The numbers that follow are not calculations or measurements: all are machine-learned estimates of what the specified method would give. Some random noise has been added.

The entry for N on O's site next to Na on Sc's site in C-type Sc2O3 records the ML-estimated HSE pairing energy for neutral defects (energy released on pairing) as 0.8 eV.
Going by ML-estimated HSE, the binding energy for N at a site normally held by S immediately neighbouring one Ni atom adsorbed on the sheet in single-layer WS2 (remark: all defects neutral) should be 2.26 eV.
As for the Te monovacancy and one Nb atom in place of a host Te atom on neighbouring sites in single-layer MoTe2, the pair binding energy (energy of the isolated neutral defects minus that of the neutral pair) with ML-estimated HSE comes out at 0.59 eV.
For the Zr_{Ga}-Au_{Ga} complex in monoclinic Ga2O3, the ML-estimated HSE binding energy of the complex (neutral pair from neutral constituents, positive = bound) is 2.4 eV.
Modelling Cr$_{i}$–Li$_{i}$ in theta-Al$_2$O$_3$ with ML-estimated HSE, one finds that the E$_{bind}$ (positive if bound) for neutral pair from neutral constituents is 0.4 eV.
Note on a pair made of an Ag interstitial defect and a substitutional Te impurity at the As site in cubic BAs: binding energy (isolated defects minus complex) for neutral pair from neutral constituents with ML-estimated HSE is about 0.5 eV.
The ML-estimated HSE binding energy of the complex (neutral pair from neutral constituents, > 0 is attractive) for the Fe_In-B_In associate in CuAu-type InGaAs₂ (ordered alloy phase) is 0.1 eV.
The predicted pair binding energy for neutral defects (positive if bound) for the Sc–Cl complex ($\mathrm{Sc_{Al}}$–$\mathrm{Cl_{i}}$) in wurtzite AlN (P6$_{3}$mc), using ML-estimated HSE, is 0.83 eV.
The E_bind for neutral pair from neutral constituents (isolated defects minus complex) for Cr in an interstitial position adjacent to a Mn dopant on a Ga site (Cr_{i}–Mn_{Ga}) in 3C-GaP, according to ML-estimated HSE, is 1.83 eV.
Going by ML-estimated HSE, the binding energy (positive if they attract) (between neutral defects) for Sr on Ti's site next to interstitial Ta in rutile TiO2 (P42/mnm) should be 5.50 eV.
For a vacancy of Sr next to interstitial Cu in tetragonal SrTiO3 (I4/mcm), the pair binding energy (neutral defects, positive means attraction) at the ML-estimated HSE level of theory is 4.6 eV.
For the P-on-Se substitution with an adsorbed Pt atom as its nearest neighbour in single-layer WSe2, the ML-estimated HSE neutral complex binding energy is about 2.4 eV.
Going by ML-estimated HSE, the binding energy (positive if they attract) (between neutral defects) for Au on Zr's site next to interstitial W in ZrSiO4 (I41/amd) should be 7.8 eV.
For N on O's site next to Zn on La's site in hexagonal La2O3 (P-3m1), the ML-estimated HSE binding energy (positive if they attract) (between neutral defects) is about 0.4 eV.
